Calculated results with some random noise added

approximate DFT-HSE06 predicts that F_O-Sr_Hf in ferroelectric orthorhombic HfO2 has a binding energy (positive if they attract) (F_O(-1) + Sr_Hf(-2) → F_O–Sr_Hf(-3)) of 0.01 eV.

approximate DFT-HSE06 predicts that Ga_Ge-V_Ge in diamond-cubic Ge (space group No. 227) has a binding energy (positive if they attract) (Ga_Ge(-1) + v_Ge(-2) → Ga_Ge–v_Ge(-3)) of -0.08 eV.